Surrogate-model predictions

ML-predicted r2SCAN+rVV10 gives TiIr₃(100) (Pm-3m) on top of CdP₂(100) (Pna2₁) (remark: this method failed a lab check: work of separation) an ideal work of separation of 2.86 J/m2.
ML-predicted r2SCAN+rVV10 gives PtCoO₂(0001) (R-3m) on top of TaP(001) (I4₁md) an ideal work of separation of 7.29 J/m2.
ML-predicted r2SCAN+rVV10 predicts that Ga(010) on NbB(111) (CrB structure) (remark: this method has passed no lab check, and failed one on pairs that react) has an ideal work of separation of 2.92 J/m2.
ML-predicted r2SCAN+rVV10 gives P42/mnm MgTa2O6(100) on P4/nmm ThOTe(001) an ideal work of separation of 0.26 J/m2.
ML-predicted r2SCAN+rVV10 gives NbRh₃(100) (Pm-3m) on top of PbF₄(001) (I4/mmm) (remark: this method failed a lab check: work of separation) an ideal work of separation of 3.61 J/m2.
ML-predicted r2SCAN+rVV10 gives W(111) (Im-3m) on top of LaAlO₃(10-11) (R-3c) (remark: this method failed a lab check: work of separation) an ideal work of separation of 1.5 J/m2.
ML-predicted r2SCAN+rVV10 gives HfMo₂(111) (Fd-3m) on top of InTaO₄(010) (P2/c) (remark: this method failed a lab check: work of separation) an ideal work of separation of 3.02 J/m2.
ML-predicted r2SCAN+rVV10 predicts that NbRh₃(100) (Pm-3m) on top of InGa₃N₄(010) (Cm) [wurtzite (11-20)] (remark: this method failed a lab check: work of separation) has an ideal work of separation of 4.01 J/m2.
ML-predicted r2SCAN+rVV10 predicts that PtSi(100) (Pnma) on top of Co₂MnGe(111) (Fm-3m) has an ideal work of separation of 4.26 J/m2.
ML-predicted r2SCAN+rVV10 gives P63/mmc Nb4AlC3(0001) on P6/mmm ZrB2(10-11) an ideal work of separation of 4.18 J/m2.
ML-predicted r2SCAN+rVV10 gives W₅Si₃(100) (I4/mcm) on top of Nb₃Si₂(100) (P4/mbm) an ideal work of separation of 3.65 J/m2.
ML-predicted r2SCAN+rVV10 predicts that ScAl₃(100) (Pm-3m) on top of ZrC(100) (Fm-3m) has an ideal work of separation of 2.44 J/m2.
ML-predicted r2SCAN+rVV10 predicts that TiTc(100) (Pm-3m) on top of TaAs₂(20-1) (C2/m) has an ideal work of separation of 3.58 J/m2.
ML-predicted r2SCAN+rVV10 gives LaInO₃(001) (Pnma) on top of SrZrO₃(110) (Pm-3m) an ideal work of separation of 2.98 J/m2.
ML-predicted r2SCAN+rVV10 predicts that YPt₃(110) (Pm-3m) on top of ScPt(110) (Pm-3m) has an ideal work of separation of 4.12 J/m2.
ML-predicted r2SCAN+rVV10 predicts that I41/amd SrCu2O2(100) on R-3 ZnSnF6(01-12) has an ideal work of separation of 0.68 J/m2.
ML-predicted r2SCAN+rVV10 gives P-6m2 MoP(10-10) on Pnma Ru2Si(010) an ideal work of separation of 3.66 J/m2.
ML-predicted r2SCAN+rVV10 predicts that TiSi₂(010) (Cmcm) on top of MgI₂(0001) (P-3m1) (remark: this method failed a lab check: work of separation) has an ideal work of separation of 0.51 J/m2.
ML-predicted r2SCAN+rVV10 gives P6/mmm TiB2(0001) on Pnma Ir2Si(001) an ideal work of separation of 5.75 J/m2.
ML-predicted r2SCAN+rVV10 gives NbAu₂(11-20) (P6/mmm) on top of RbCaF₃(100) (Pm-3m) (remark: this method failed a lab check: work of separation) an ideal work of separation of 1.01 J/m2.
ML-predicted r2SCAN+rVV10 gives Mo₂C(101) (Pbcn) on top of RbO(001) (Immm) (remark: this method failed a lab check: work of separation) an ideal work of separation of 0.45 J/m2.
ML-predicted r2SCAN+rVV10 gives YIr₂(110) (Fd-3m) on top of MgSc₂S₄(110) (Fd-3m) (remark: this method failed a lab check: work of separation) an ideal work of separation of 2.18 J/m2.
ML-predicted r2SCAN+rVV10 predicts that RbTmO₂(0001) (R-3m) on top of LaYO₃(100) (Pnma) has an ideal work of separation of 0.26 J/m2.
ML-predicted r2SCAN+rVV10 gives AuZn(100) (Pm-3m) on top of MoSi₂(001) (I4/mmm) an ideal work of separation of 3.01 J/m2.